The numbers that follow are not calculations or measurements: all are machine-learned estimates of what the specified method would give. Some random noise has been added.

With surrogate r2SCAN+rVV10, the interfacial work of separation (both surfaces relaxed, impurity retained by the one that binds it more strongly) for a layer of Cr(110) on a substrate of La2O3(0001) (A-type sesquioxide structure) with Mg at 3.7 atoms per nm² sandwiched between them (remark: this method failed a lab check: a work of adhesion's change between two substrates) is about 1.2 J/m2.
For germanium with Ag substituting for Ge sitting right next to interstitial Ta, the association energy (energy released on pairing, with all species neutral) expected from surrogate HSE06 is about 1.82 eV.
The value we adopt for the surrogate HSE06 neutral binding energy (referenced to the two isolated neutral defects, positive if pairing is favoured) of one Hf atom adsorbed on the sheet with a single Ca atom replacing Mo as its nearest neighbour in monolayer MoS2 is about 2.0 eV.
If surrogate HSE06 is used for the Pd_Ge substitutional defect next to Sr at a site normally held by Si in SiGe (F-43m), the resulting pair stabilization energy (energy saved by combining two neutral defects into a neutral complex) is 2.2 eV.
For a system consisting of Bi(0001) bonded to W-ended tungsten carbide-type WC(0001) with a sheet density of 1.3e15 O atoms per cm² in between (remark: not checked against measurements), the surrogate r2SCAN relaxed interfacial work of separation is about 0.20 J/m2.
For the Pd_Si substitutional defect directly beside an empty Si lattice site in orthorhombic Si2N2O (remark: all defects neutral), the defect-pair binding energy expected from surrogate HSE06 is 3.5 eV.
